Estimated by a model fitted to DFT

Mo2N(101) on a Mg2Si(110) substrate by ML-r2SCAN+rVV10 (remark: this method failed a lab check: work of separation) → work of interfacial separation 3.16 J/m²
ZnCl2(100) on a SrSi6N8(110) substrate by ML-r2SCAN+rVV10 → work of interfacial separation 1.78 J/m²
ThNiSn(100) on a tetragonal BaTiO3(100) substrate by ML-r2SCAN+rVV10 → work of interfacial separation 1.78 J/m²
Cu2GeTe3(121) on a Pd7Se4(010) substrate by ML-r2SCAN+rVV10 → work of interfacial separation 1.57 J/m²